Estimates from a network trained on simulations for known or invented materials (not first-principles results):

When Ni<sub>2</sub>Sc<sub>2</sub>Zr<sub>3</sub> [#12] is calculated with ML-DFT (r2SCAN), the r.m.s. Fermi speed is 2.22 ×10⁵ m/s.
We ran ML-DFT (r2SCAN) on CsH3F4 [R-3c] and found that its formation energy per atom including spin-orbit coupling is -2.08 eV/atom.